1. orthorhombic SrSn(010) with a tetragonal Ti5Se4(110) overlayer: ML-r2SCAN+rVV10 minimum distance across the interface d_min 2.89 Å
2. W(110) on Ta-ended TaN(0001) (ε-TaN structure): ML-r2SCAN+rVV10 (remark: this method failed a lab check) interfacial work of adhesion (bounded above by 2γ of the metal) 6.3 J/m²
3. SrAg3Bi2 [C2/m]: ML-r2SCAN+rVV10 minimum plasma frequency 1.92 eV
4. B5As3Se3 [Pmm2]: ML-r2SCAN+rVV10 electron effective mass me* along the c direction 0.58 m_e
5. Na2La [P63/mmc]: ML-r2SCAN meta-GGA total solar absorptance of an opaque surface 33.9 %
6. MgAs2O6 [P-43m]: ML-r2SCAN meta-GGA energy offset between the first and second valence bands 0.000 eV
7. Rb2Hf6N9 [R-3]: ML-r2SCAN meta-GGA bulk modulus divided by modulus of rigidity 2.23
8. Sr2Ru4BiSi3 [P-4m2]: ML-r2SCAN meta-GGA dielectric loss factor ε″ at 633 nm wavelength 15.9
9. Ag2GaTi [C2/c]: ML-r2SCAN meta-GGA width of the energy range where the principal components of Re ε differ in sign 0.000 eV
10. CaAl2SnTe6 [P1]: ML-r2SCAN+rVV10 cohesive energy 3.47 eV/atom
11. K8SnPd3Br24 [P3]: ML-r2SCAN+rVV10 Poisson ratio (ν) 0.291
12. CaAu11Sn [C2/m]: ML-r2SCAN meta-GGA CIE 1976 lightness 84.9
13. α-UOF4: ML-r2SCAN + SOC SOC-induced valence-band spin splitting 30.06 meV
14. Ba2Mg9Ir2Pd6 [P-3m1]: ML-r2SCAN meta-GGA unscreened Drude ħω_p 3.54 eV
15. SbP3Se6 [P21/m], Se self-interstitial, Δμ at the growth limit of lowest defect ΔHf: ML-r2SCAN+rVV10 with HSE06 band edges (remark: further charges may be stable) charge-state -1 formation energy (EF at the VB maximum) 2.42 eV
16. Sc5CuZn4 [P4/mmm]: ML-r2SCAN meta-GGA DFT+SOC formation energy -0.39 eV/atom